These calculated values have been blurred a little, so none is exact

approximate DFT-HSE06 predicts that Ca on Hf's site next to Ti on Hf's site in monoclinic HfO2 (space group P21/c) (remark: the host may rearrange around Ca_Hf–Ti_Hf(0)) has a (2-/0) charge transition level above the VBM of 1.19 eV.